A fitted model's guesses for real and hypothetical materials (not calculations)

[ML-DFT-PBEsol] Au2NbSn (Fm-3m), (210) surface: vacuum work function = 4.6 eV
[ML-r2SCAN+rVV10 with HSE06 band edges] hexagonal Be(0001)/orthorhombic Bi2Al4O9(001) stack (remark: this method failed a lab check): Schottky barrier height for electrons = 2.2 eV